Surrogate-model predictions

At the surrogate HSE06 level, As on the C sublattice directly beside an extra Cr atom between lattice sites in 4H-SiC shows a binding energy, neutral complex from neutral partners of 0.88 eV.